Within ML-HSE06, the (100) facet of hafnium oxide (HfO2) [No. 205] (from the bulk band edges) is found to have a VBM depth below vacuum of 8.40 eV. A neutral copper vacancy in yttrium copper silicide (Y3Cu4Si4) [No. 71] (Cu-rich) was studied in ML-r2SCAN, where its energy of formation equals 1.42 eV. Within ML-r2SCAN, a (101)-oriented intermetallic PdIr5 surface [No. 65] is found to have a surface energy γ of 2.51 J m-2. Within ML-r²SCAN+D4, a (001)-oriented NaAgZn2Ir2O6(OH)2 surface [No. 1] is found to have a surface energy γ of 0.76 J m-2. Within ML-HSE06, Fr8Co3MnW2Re2N14 [No. 1] is found to have a predicted band gap of 1.50 eV. Within ML-r2SCAN, the (001) surface of Mn8Si2B3 [Pmmn] is found to have a meta-GGA (r2SCAN) adsorption energy for *N of -1.47 eV. Na(110) on LaGaO3(100) (orthorhombic perovskite structure) was studied in ML-r²SCAN+rVV10 (remark: this method failed a lab check), where its W_sep equals 0.93 J m-2. Within ML-r2SCAN, a film of largely disordered Zr3Pt on Al2O3 (remark: a learned potential made the glass; this method failed a lab check) is found to have an eWF of 3.66 eV.